hexagonal Ti7O8N4 (P6/mmm) by ML-GW (G0W0@r2SCAN) → estimated minimum direct band gap with spin-orbit coupling 2.54 eV
orthorhombic Ni5Rh6Cu (Cmmm) by ML-r2SCAN meta-GGA → largest principal plasma frequency 5.27 eV
tetragonal Y5GaGe2 (I4/mcm) by ML-r2SCAN meta-GGA → R(633 nm) 49.7 %
Pmn21 AgCu2PS4(110) on F-43m CdS(111)A by ML-r2SCAN+rVV10 with HSE06 band edges → conduction band lineup (film measured from the substrate) 0.83 eV
orthorhombic Nb2PS10 (P2_12_12) by ML-DD-r2SCANH with spin-orbit coupling → DD-r2SCANH minimum direct gap minus fundamental gap 0.046 eV
rhombohedral V2Co3Zn2 (R-3m) by ML-r2SCAN meta-GGA → SOC-corrected cohesive energy 3.82 eV per atom
rhombohedral Sr2Zn7 (R-3m) by ML-r2SCAN meta-GGA (remark: probably metallic, and in good metals electrons carry most of the heat) → minimum lattice thermal conductivity 0.635 W/(m·K)
tetragonal SbAsO4 (I4_1md) by ML-r2SCAN meta-GGA → imaginary dielectric function ε2 (interband only) at 1 eV 9.5